Learned estimates of DFT results (not first-principles results).

- La3 N10 Sr2 Ti2 V2 in I4/mmm, tetragonal: ML-DFT (r2SCAN) plasma frequency 2.1 eV